Task: estimate the ML-hybrid DFT (HSE06) result for N on O's site in Sr2Ti4O9F2 in C2/m (remark: further charges may be stable).
Answer: acceptor ionization energy (−/0) 1.92 eV

Q: What does ML-DFT (r2SCAN) give for CaIr4Sn6 in I-42m?
A: The plasma frequency is 2.78 eV.